A fitted model's guesses for possibly hypothetical materials:

[ML-r2SCAN+rVV10] BaTe3 (P4/mmm): unscreened plasma energy of free electrons = 6.91 eV
[ML-r2SCAN+rVV10] Hf3Cu3Te8Se4 (P63/m): unscreened plasma energy of free electrons = 2.20 eV
[ML-r2SCAN meta-GGA] Pt5GaAs (P4/mmm): unscreened plasma energy of free electrons = 2.66 eV
[ML-r2SCAN meta-GGA] Sc4SiAs2Se (I-4m2): unscreened plasma energy of free electrons = 2.38 eV